ML-r2SCAN+rVV10 gives the InSiTe<sub>3</sub> homobilayer (remark: this method failed a lab check) a work of separation W<sub>sep</sub> of 0.26 J/m2.
ML-r2SCAN+rVV10 predicts that the GeI<sub>2</sub> homobilayer (remark: this method failed a lab check) has a work of separation W<sub>sep</sub> of 0.20 J/m2.
ML-r2SCAN+rVV10 gives bilayer Nb2AgSe4 (remark: this method failed a lab check) a work of separation W<sub>sep</sub> of 0.41 J/m2.
ML-r2SCAN+rVV10 gives the CrI<sub>3</sub> homobilayer (remark: this method failed a lab check) a work of separation W<sub>sep</sub> of 0.21 J/m2.
ML-r2SCAN+rVV10 gives the TiPO<sub>3</sub>F homobilayer (remark: this method failed a lab check) a work of separation W<sub>sep</sub> of 0.37 J/m2.
ML-r2SCAN+rVV10 predicts that the HfMnTe homobilayer (remark: this method failed a lab check) has a work of separation W<sub>sep</sub> of 0.42 J/m2.
ML-r2SCAN+rVV10 gives the FeCl<sub>2</sub> homobilayer (remark: this method failed a lab check) a work of separation W<sub>sep</sub> of 0.21 J/m2.
ML-r2SCAN+rVV10 gives bilayer Ca2CuO2Br2 (remark: this method failed a lab check) a work of separation W<sub>sep</sub> of 0.27 J/m2.
ML-r2SCAN+rVV10 predicts that the PbBi<sub>2</sub>S<sub>4</sub> homobilayer (remark: this method failed a lab check) has a work of separation W<sub>sep</sub> of 0.28 J/m2.
ML-r2SCAN+rVV10 gives the GeBi<sub>2</sub>Se<sub>4</sub> homobilayer (remark: this method failed a lab check) a work of separation W<sub>sep</sub> of 0.30 J/m2.
ML-r2SCAN+rVV10 gives the TaNi<sub>2</sub>S<sub>2</sub> homobilayer (remark: this method failed a lab check) a work of separation W<sub>sep</sub> of 0.38 J/m2.
ML-r2SCAN+rVV10 gives the SeTe homobilayer (remark: this method failed a lab check) a work of separation W<sub>sep</sub> of 0.35 J/m2.
ML-r2SCAN+rVV10 predicts that the CrSe<sub>2</sub>O<sub>5</sub>(OH) homobilayer (remark: this method failed a lab check) has a work of separation W<sub>sep</sub> of 0.41 J/m2.
ML-r2SCAN+rVV10 predicts that the GeS homobilayer (remark: this method failed a lab check) has a work of separation W<sub>sep</sub> of 0.46 J/m2.
ML-r2SCAN+rVV10 gives the CuBr(OH) homobilayer (remark: this method failed a lab check) a work of separation W<sub>sep</sub> of 0.39 J/m2.
ML-r2SCAN+rVV10 gives the TaTiTe<sub>2</sub> homobilayer (remark: this method failed a lab check) a work of separation W<sub>sep</sub> of 0.43 J/m2.
ML-r2SCAN+rVV10 gives the Sr<sub>2</sub>CoO<sub>2</sub>Br<sub>2</sub> homobilayer (remark: this method failed a lab check) a work of separation W<sub>sep</sub> of 0.33 J/m2.
ML-r2SCAN+rVV10 predicts that bilayer VOBr2 (remark: this method failed a lab check) has a work of separation W<sub>sep</sub> of 0.24 J/m2.
ML-r2SCAN+rVV10 gives the Mg<sub>2</sub>Ga<sub>2</sub>Se<sub>5</sub> homobilayer (remark: this method failed a lab check) a work of separation W<sub>sep</sub> of 0.25 J/m2.
ML-r2SCAN+rVV10 gives bilayer Cd3Si2O5(OH)4 (group 185) (remark: this method failed a lab check) a work of separation W<sub>sep</sub> of 0.41 J/m2.
ML-r2SCAN+rVV10 gives bilayer GaO(OH) (remark: this method failed a lab check) a work of separation W<sub>sep</sub> of 0.82 J/m2.
ML-r2SCAN+rVV10 predicts that the NiTe homobilayer (remark: this method failed a lab check) has a work of separation W<sub>sep</sub> of 0.61 J/m2.
ML-r2SCAN+rVV10 predicts that the LiTaI<sub>6</sub> homobilayer (remark: this method failed a lab check) has a work of separation W<sub>sep</sub> of 0.22 J/m2.
ML-r2SCAN+rVV10 predicts that the ReO<sub>3</sub>F homobilayer (remark: this method failed a lab check) has a work of separation W<sub>sep</sub> of 0.29 J/m2.